Within ML-r²SCAN+rVV10, amorphous TiO₂-SiO₂ (molar ratio 57:43) (remark: a learned potential made the glass) is found to have an energy of formation ΔEf of -3.1 eV atom⁻¹. amorphous Ga83Sn17 oxide was studied in ML-r²SCAN+rVV10 (remark: a learned potential made the glass), where its energy of formation ΔEf equals -1.9 eV atom⁻¹. amorphous Lu₂O₃-HfO₂ (molar ratio 77:23) was studied in ML-r²SCAN+rVV10 (remark: a learned potential made the glass), where its energy of formation ΔEf equals -3.7 eV atom⁻¹. amorphous Te₅₃Ti₂₂Se₁₄Ga₁₁ was studied in ML-r²SCAN+rVV10 (remark: a learned potential made the glass), where its energy of formation ΔEf equals -0.5 eV atom⁻¹. Within ML-r²SCAN+rVV10, amorphous Nb48Si21Y21Zr10 oxide (remark: a learned potential made the glass) is found to have an energy of formation ΔEf of -3.2 eV atom⁻¹. amorphous Zr32N52H16 at 2.864 g/cm³ was studied in ML-r²SCAN+rVV10 (remark: a learned potential made the glass), where its energy of formation ΔEf equals -1.3 eV atom⁻¹. Within ML-r²SCAN+rVV10, amorphous SiO₂–TiO₂–La₂O₃ (64.9 mol% SiO₂, 32 mol% TiO₂, 3.1 mol% La₂O₃) (remark: a learned potential made the glass) is found to have an energy of formation ΔEf of -3.1 eV atom⁻¹. amorphous Al₀.₄₆La₀.₃₇Ti₀.₁₇O₀.₄₆N₀.₇₅ was studied in ML-r²SCAN+rVV10 (remark: a learned potential made the glass), where its energy of formation ΔEf equals -2.2 eV atom⁻¹. amorphous In₂O₃–Al₂O₃–SnO₂ (49.1 mol% In₂O₃, 36.1 mol% Al₂O₃, 14.8 mol% SnO₂) was studied in ML-r²SCAN+rVV10 (remark: a learned potential made the glass), where its energy of formation ΔEf equals -2.3 eV atom⁻¹. Within ML-r²SCAN+rVV10, amorphous In₂O₃-La₂O₃ (molar ratio 65:35) (remark: a learned potential made the glass) is found to have an energy of formation ΔEf of -2.5 eV atom⁻¹. Within ML-r2SCAN, amorphous Fe54B30Cr5Mo11 (remark: a learned potential made the glass) is found to have an energy of formation ΔEf of 0.0 eV atom⁻¹. Within ML-r2SCAN, amorphous W₆₂Ti₂₁Hf₁₇ (remark: a learned potential made the glass) is found to have an energy of formation ΔEf of 0.3 eV atom⁻¹. amorphous HfO₂–SiO₂–Y₂O₃–La₂O₃ (79.3 mol% HfO₂, 12 mol% SiO₂, 6 mol% Y₂O₃, 2.7 mol% La₂O₃) was studied in ML-r²SCAN+rVV10 (remark: a learned potential made the glass), where its energy of formation ΔEf equals -3.7 eV atom⁻¹. amorphous Se₇₈Te₂₂ was studied in ML-r²SCAN+rVV10 (remark: a learned potential made the glass), where its energy of formation ΔEf equals 0.1 eV atom⁻¹. Within ML-r²SCAN+rVV10, amorphous Cu92Hf8 oxide (remark: a learned potential made the glass) is found to have an energy of formation ΔEf of -1.4 eV atom⁻¹. Within ML-r²SCAN+rVV10, amorphous C₆₃H₃₇ (1.777 g/cc) (remark: a learned potential made the glass) is found to have an energy of formation ΔEf of 0.2 eV atom⁻¹.